Estimates, from a fitted model

For each compound: ML-estimated formation enthalpy [eV/atom]; ML-estimated mean atomic volume [Å³]
K₆Ge₂Se₇ is -1.1 32
As₀.₁P₀.₉ is -0.04 19.9
Pt2N2 is 0.35 11.7
Sb₂S₀.₁O₂.₉ is -1.4 16.9
SmFe3Se5 is -0.9 21
CdH₂ is 0.17 12.4
Nb₅Ir₄ is -0.46 16.1
InSbO₄ is -1.8 11.9
TeF6 is -2.1 15.2
ZrC₀.₀₄₄₈N₀.₅₁₅₂ is -1.4 15.5
NdTi₉Fe₃Au₃ is -0.33 16.5
TbAs₄ is -0.66 22
NaClO₂F₂ is -1.0 14.7
Li₉VGe₄N₁₀ is -0.65 10.5
Sr₂CrO₅ is -2.7 15.4
LiLuO2 is -3.2 12.2